Ca2TiHo4Si3 [P-4m2] was studied in ML-r²SCAN, where its tensile modulus equals 94 GPa.

Within ML-r²SCAN, Hf2Al3 [P4/m] is found to have a tensile modulus of 196 GPa.

Within ML-r2SCAN+U, Ni2CoB2O6 [P21/c] is found to have a tensile modulus of 198 GPa.

Within ML-r²SCAN, Fr2Cr2MoF10 [P21/c] is found to have a tensile modulus of 49 GPa.

Mn3Co4Ga [I4/mmm] was studied in ML-r²SCAN, where its tensile modulus equals 293 GPa.

Ti8VBi2 [Immm] was studied in ML-r²SCAN, where its tensile modulus equals 121 GPa.

Within ML-r²SCAN, IrTa2Zn [P4/mmm] is found to have a tensile modulus of 203 GPa.

Within ML-r2SCAN+U, Ba5ZrO4(BO3)2 [Pmc21] is found to have a tensile modulus of 91 GPa.